| compound | space group | theory | result |
|---|---|---|---|
| Ca2AgBa3Sn4 | P-4m2 | ML-r2SCAN | energy width ΔE of the hyperbolic window 0.067 eV |
| Pm-3m ZrRh3(110) on R-3c TeO3(01-12) | - | ML-r2SCAN+rVV10 | smallest cross-interface atomic separation 1.94 Å |